All values below are estimates from a machine-learned model of what the named method would give, not calculations or measurements. Some random noise has been added.

Within ML-predicted r2SCAN, the interfacial segregation energy for Hf at an interstitial site at the interface between NbGe2 and SiGe(110) (remark: an idealized interface) comes to about -3.49 eV.
Applied to the B-on-Si substitution placed at the amorphous Y2Zr2O7-on-Si3Ge(001) interface (remark: an idealized interface; a learned potential made the glass), ML-predicted r2SCAN gives the interfacial segregation energy (energy at the preferred interface site, taking the semiconductor interior as zero) as about -0.3 eV.
Result for Sn substituting for Si at the plane of contact between LaGe (relaxed from COD 7222537) and Si(110) (remark: an idealized interface), ML-predicted r2SCAN level, bulk-to-interface segregation energy: -1.1 eV.
The table lists the ML-predicted r2SCAN segregation energy for the Sn_Si substitutional defect at an interface site in the NbN/Si(001) stack (remark: an idealized interface) as -0.1 eV.
ML-predicted r2SCAN predicts the interface segregation energy for an extra C atom between lattice sites in the interfacial region of Cr3Ga/Si(111) (remark: an idealized interface) to be about -2.4 eV.
The ML-predicted r2SCAN prediction for the energy of segregation (dopant at the optimal interface site minus dopant in the semiconductor) of one Zn atom in place of a host Si atom where Hf2Au meets Si(110) (remark: an idealized interface) is about -1.47 eV.
According to ML-predicted r2SCAN, the segregation energy per atom (most stable interface position minus a position inside the semiconductor) for the Ni_i defect at the interface that Si(111) forms with CaGe2 (remark: an idealized interface) equals about -0.9 eV.
In ML-predicted r2SCAN, the interface segregation energy associated with a single Te atom replacing Si at the interface between ZrVSi and SiGe(001) (remark: an idealized interface) is about -2.56 eV.
The interfacial dopant segregation energy that ML-predicted r2SCAN assigns to W at an interstitial site at the junction of V3Pt (relaxed from COD 1538794) and Si(111) (remark: an idealized interface) is about -2.3 eV.
Density functional theory with ML-predicted r2SCAN puts the bulk-to-interface segregation energy for HfOs on Si(110) with a single Na interstitial at the interface (remark: an idealized interface) at -0.96 eV.
As for substitutional S on the Si site where V3Ge (relaxed from COD 1538974) meets SiGe(110) (remark: an idealized interface), the best-site segregation energy with ML-predicted r2SCAN comes out at about -2.7 eV.
